Surrogate-model predictions

- m-HfO2, P_O–Sc_Hf pair: surrogate HSE06 pairing energy (P_O^7+ + Sc_Hf^- -> (P_O–Sc_Hf)^6+, energy cost of separating the pair) 2.18 eV
- theta-Al2O3, F_i–O_i pair: estimated HSE06 pairing energy (F_i^0 + O_i^+ -> (F_i–O_i)^+, energy cost of separating the pair) 1.18 eV
- zinc-blende InP (space group F-43m), Ge on In's site next to La on In's site: ML-HSE06 pairing energy (neutral defects, energy cost of separating the pair) 0.12 eV
- diamond cubic Si (space group Fd-3m), Ag on Si's site next to interstitial Mn: ML-estimated HSE06 pairing energy (Ag_Si^- + Mn_i^+ -> (Ag_Si–Mn_i)^0, energy cost of separating the pair) 1.86 eV
- 4H-SiC (space group P63mc), interstitial vanadium (V, which isn't a vacancy) next to interstitial vanadium (V, which isn't a vacancy): estimated HSE06 pairing energy (vanadium_i^2+ + vanadium_i^2+ -> (vanadium_i–vanadium_i)^4+, energy cost of separating the pair) -0.72 eV
- monoclinic O2Zr, Hf_Zr–Zn_Zr pair: estimated HSE06 pairing energy (Fermi energy at the conduction band edge, energy cost of separating the pair) 0.06 eV
- rhombohedral AlLaO3 (space group R-3c), W_Al–V_La pair: ML-HSE06 pairing energy (W_Al^0 + V_La^3- -> (W_Al–V_La)^3-, energy cost of separating the pair) 0.25 eV
- beta-Ga2O3 (space group C2/m), B on Ga's site next to Li on Ga's site: ML-predicted HSE06 pairing energy (neutral defects, energy cost of separating the pair) 0.6 eV
- α-quartz SiO2 (space group P3221), interstitial H next to interstitial N: ML-estimated HSE06 pairing energy (neutral defects, energy cost of separating the pair) 5.21 eV
- β-N4Si3, Fe_Si–Si_i pair: ML-predicted HSE06 pairing energy (Fe_Si^- + Si_i^+ -> (Fe_Si–Si_i)^0, energy cost of separating the pair) 3.04 eV
- GaInO4Zn (space group P2/m), Al_Zn–Lu_In pair, an ordered alloy: ML-estimated HSE06 pairing energy (neutral defects, energy cost of separating the pair) 0.04 eV
- rutile GeO2 (space group P4_2/mnm), Li_i–Ni_i pair: surrogate HSE06 pairing energy (neutral defects, energy cost of separating the pair) 0.3 eV
- h-BN (space group P6_3/mmc), Fe_B–Na_B pair: ML-HSE06 pairing energy (Fe_B^0 + Na_B^- -> (Fe_B–Na_B)^-, energy cost of separating the pair) 1.37 eV